Estimates for ideal, clean interfaces

Pnma TcP3(100) on Fm-3m YN(100) by ML-r2SCAN+rVV10 → work of separation W_sep 1 J/m^2
I4/mcm Ta2Ni(211) on P63/mmc Pt2B(0001) by ML-r2SCAN+rVV10 → work of separation W_sep 4.9 J/m^2
KO (110) on HoN (100) by ML-r2SCAN+rVV10 → work of separation W_sep 0.7 J/m^2
P-3m1 Ni2In3(0001) on Fm-3m TaC(100) by ML-r2SCAN+rVV10 → work of separation W_sep 1.4 J/m^2
CuPd (110) in contact with MnP-type PtSi (210) by ML-r2SCAN+rVV10 (remark: this method has passed no lab check, and failed one on pairs that react) → work of separation W_sep 3 J/m^2
Fm-3m ZrN(100) on Cmcm NiB(111) by ML-r2SCAN+rVV10 → work of separation W_sep 2.6 J/m^2
Cmcm BaPd(010) on P63/mmc K3Bi(0001) by ML-r2SCAN+rVV10 (remark: this method failed a lab check: work of separation) → work of separation W_sep 0.4 J/m^2
Immm Ti3B4(001) on Pm-3m TiRe(100) by ML-r2SCAN+rVV10 → work of separation W_sep 8 J/m^2